Task: estimate the ML-r2SCAN with HSE06 band edges result for Ca on In's site in InGaP2 (P-4m2) (in the growth that favours it most) (remark: further charges may be stable).
Answer: E_form (EF at midgap) 1.76 eV

Task: estimate the ML-RPBE result for tetragonal Sn2Ni4La(103) surface (P42/mnm, tetragonal).
Answer: RPBE Ead(CH3) 0.66 eV